Estimated by a model fitted to DFT

ThRh₃ (111) (Pm3̄m) on an yttrium monosilicide (010) (Cmcm) substrate; surrogate r2SCAN+rVV10; W_sep: 2.82 J/m^2
cesium (100) (Im3̄m) on a molybdenum diphosphide (010) (Cmc2₁) substrate; surrogate r2SCAN+rVV10; W_sep: 1.3 J/m^2
CoAl(110) on LiCl(110) (rock salt structure); surrogate r2SCAN+rVV10 (remark: this method failed a lab check: a work of adhesion's change between two substrates); W_sep: 0.38 J/m^2
lanthanum monoselenide (100) (Fm3̄m) on an osmium diphosphide (010) (Pnnm) substrate; surrogate r2SCAN+rVV10 (remark: this method failed a lab check: work of separation); W_sep: 1.93 J/m^2